Estimates for ideal, clean interfaces

Formula; Method; Remark; Work of separation [J/m²]
film of cubic HfN (100) on cubic Ag2O (110); ML-predicted r2SCAN+rVV10; this method failed a lab check: work of separation; 3.87
F-43m ZnS(100) on P4/nmm BiOF(001); ML-predicted r2SCAN+rVV10; -; 0.64
film of tetragonal Pt2Si (101) on trigonal TiS2 (0001); ML-predicted r2SCAN+rVV10; this method failed a lab check: work of separation; 1.09
Pm-3m YAg(100) on F-43m CdSe(110); ML-predicted r2SCAN+rVV10; this method failed a lab check: work of separation; 2.35
film of hexagonal Pm (0001) on hexagonal Zr5Si3 (10-11); ML-predicted r2SCAN+rVV10; -; 2.32
film of tetragonal CoSn2 (101) on orthorhombic P2O5 (100); ML-predicted r2SCAN+rVV10; this method failed a lab check: work of separation; 0.22
film of cubic LaSb (100) on tetragonal SnF4 (001); ML-predicted r2SCAN+rVV10; this method failed a lab check: work of separation; 0.91
film of tetragonal Ba4Sb2O (001) on tetragonal ZnGa2S4 (100); ML-predicted r2SCAN+rVV10; -; 0.56
Pm-3m LiTl(110) on P63/mcm Hf5Ge3(10-10); ML-predicted r2SCAN+rVV10; -; 2.25
FeB-structured TiB (101)/Al3Sc (111) interface; ML-predicted r2SCAN+rVV10; this method has passed no lab check, and failed one on pairs that react; 3.29
film of tetragonal Mn2Au (110) on tetragonal CdAs2 (100); ML-predicted r2SCAN+rVV10; this method failed a lab check: work of separation; 1.43
film of orthorhombic Mo2C (010) on hexagonal MgB2 (0001); ML-predicted r2SCAN+rVV10; -; 5.29
Fm-3m ScB12(100) on Fd-3m Si(110); ML-predicted r2SCAN+rVV10; this method failed a lab check: work of separation; 2.28
Fm-3m Ir(100) on I4/mcm W2B(101); ML-predicted r2SCAN+rVV10; -; 6.49
film of orthorhombic PtGe2 (101) on orthorhombic PtO2 (110); ML-predicted r2SCAN+rVV10; this method failed a lab check: work of separation; 2.32
B-terminated CuAl2-structured Mo2B (001)/Ce (111) interface; ML-predicted r2SCAN+rVV10; this method has passed no lab check, and failed one on pairs that react; 3.45